Throughout this document, values are a machine-learned model's estimates of what the named functional would produce, not calculations or measurements. Some random noise has been added.

The ML-estimated r²SCAN+rVV10 prediction for the work of separation (relaxed, with the impurity staying on whichever surface gives the lower energy) of a layer of W (110) on a substrate of B-type pentoxide-structured Nb2O5 (111) with F at 7.9 atoms per nm² sandwiched between them (remark: this method failed a lab check: a work of adhesion's change between two substrates) is about 0.9 J/m2.
For reference, the ML-estimated HSE06 complex binding energy (neutral pair from neutral constituents, positive if bound) for a Pd–W defect pair (Pdᵢ–W_Si) in zincblende Si₀.₅Ge₀.₅ (ordered alloy phase) is 2.64 eV.
ML-estimated r²SCAN+rVV10 predicts the impurity-modified work of separation for the Au (111)/Mo-terminated A15-structured Mo3Si (001) interface after the addition of O at an areal density of 11.2 nm^-2 (remark: this method has passed no lab check, and failed one on pairs that react) to be 0.8 J/m2.
Next is a Zn–Ca defect pair (Zn_i–Ca_Ge) in diamond-cubic germanium, where ML-estimated HSE06 puts the E_b (positive = bound) for neutral pair from neutral constituents at 2.5 eV.
As for a Hf–Si defect pair (Hf_In–Si_O) in ZnGaInO4 (P2/m, chemically ordered alloy), the binding energy Eb for neutral pair from neutral constituents (isolated defects minus complex) with ML-estimated HSE06 comes out at 0.0 eV.
When interstitial S next to interstitial Ti in diamond cubic Si (Fd-3m) is treated with ML-estimated HSE06, the complex binding energy for neutral pair from neutral constituents (isolated defects minus complex) is 0.9 eV.
Next is substitutional Sb on the Si site at the interface of Si (100) with an overlayer of Ti2N (relaxed from COD 1100031) (remark: an idealized interface), where ML-estimated r2SCAN puts the bulk-to-interface transfer energy (dopant energy at the best interface site minus that in the semiconductor) at -0.6 eV.
With ML-estimated HSE06, the binding energy of the complex for neutral pair from neutral constituents (isolated defects minus complex) for the oxygen-nitrogen pair (O_Si–N_Si) in zinc-blende SiGe (F-43m, No. 216, long-range-ordered alloy) is 1.22 eV.
For a-Ga2O3 on Si3Ge (001) with the Zn_i defect at the interface (remark: an idealized interface; a learned potential made the glass), the ML-estimated r2SCAN segregation energy per dopant atom is -2.48 eV.
